## ScPdGa in Pnma, Ga–Pd exchange defect, charge: 0
ML-r²SCAN results
energy to exchange two nearby atoms: 0.81 eV

## In12Ag2GeB2Ir15 in P4/mbm, Ge–Ag exchange defect, charge: 0
ML-r²SCAN results
energy to exchange two nearby atoms: 0.54 eV

## Mo4CoSi in P4/mcc, Co and Si on each other's sites, charge: 0
ML-r²SCAN results
energy to exchange two nearby atoms: 0.38 eV

## Sc4AuPSe2 in P2/m, Au–Sc exchange defect, charge: 0
ML-r²SCAN results
energy to exchange two nearby atoms: 2.93 eV

## YZnCa2 in P4/nmm, Ca–Zn exchange defect, charge: 0
ML-r²SCAN results
energy to exchange two nearby atoms: 1.40 eV

## Pt2ZnAl in P21, Al and Pt on each other's sites, charge: 0
ML-r²SCAN results
energy to exchange two nearby atoms: 1.97 eV

## Li2AcCu9 in R-3m, Ac–Cu exchange defect, charge: 0
ML-r²SCAN results
energy to exchange two nearby atoms: 2.81 eV

## Cu3Al4PS6 in R3, P–Al exchange defect, charge: 0
ML-r²SCAN results
energy to exchange two nearby atoms: 3.27 eV

## Ca2Mg2CdNi2Bi5 in R3m, Mg–Cd exchange defect, charge: 0
ML-r²SCAN+rVV10 results
energy to exchange two nearby atoms: 0.01 eV

## Pb3GeO8 in I-42m, Ge and Pb on each other's sites, charge: 0
ML-r²SCAN results
energy to exchange two nearby atoms: 1.05 eV

## Ca2AuN in Cmcm, Au–Ca exchange defect, charge: 0
ML-r²SCAN results
energy to exchange two nearby atoms: 2.63 eV

## CuB24N24 in P-31m, Cu–B exchange defect, charge: 0
ML-r²SCAN results
energy to exchange two nearby atoms: 3.90 eV